| compound | space group | case | method | remark | result |
|---|---|---|---|---|---|
| GaSb/Hg0.4375Mg0.5625Se on GaSb(001) | - | - | ML-HSE06 + SOC | this method failed a lab check | CBO (Hg0.4375Mg0.5625Se relative to GaSb) -0.55 eV |
| rhombohedral ScIn17N18 | No. 160 | (11-20) surface, from the bulk band edges | ML-r²SCAN | - | ionization potential (IP) 5.33 eV |
| CuZn (110)/FeB-type TiSi (210) interface | - | - | ML-r2SCAN+rVV10 | this method failed a lab check | work of separation W_sep 2.63 J/m² |
| melt-quenched amorphous Ti0.57Si0.23Sc0.2O1.9 | - | - | ML-HSE | a learned potential made the glass | predicted bandgap with tail states 4.21 eV |
| tetragonal PdS (palladium(II) sulfide) | No. 84 | (121) surface | ML-RPBE | - | Ead of H using RPBE -0.22 eV |
| LiCu3AlSbO6 | P6322 | - | ML-r²SCAN | - | formation energy per atom -1.65 eV atom⁻¹ |
| CuPN2 (100)/orthorhombic BaTiO3 (010) interface | - | - | ML-r2SCAN+rVV10 with HSE06 band edges | - | VBO (CuPN2 relative to BaTiO3) 1.99 eV |
| monoclinic WVO5 | No. 15 | neutral vanadium vacancy (Vac(V)), under vanadium-rich conditions | ML-r2SCAN+U | - | energy of formation 7.50 eV |
| rhombohedral ZrTi2N2 | No. 166 | neutral Ti vacancy (V(Ti)), under titanium-rich conditions | ML-r²SCAN | - | energy of formation 3.23 eV |
| WS2 (0001) covered by BaSiN2 (010) | - | - | ML-r2SCAN+rVV10 | this method failed a lab check | work of separation W_sep 0.49 J/m² |
| monoclinic RaLa2ZrGeN5 | No. 9 | evaluated at temperature T = 300 K | ML-r²SCAN | - | isotopically pure lattice thermal conductivity 2.39 W/m·K |
| amorphous Ti65La20Bi9Pb6 oxide | - | - | ML-r2SCAN+rVV10 | a learned potential made the glass | energy of formation ΔEf -3.21 eV atom⁻¹ |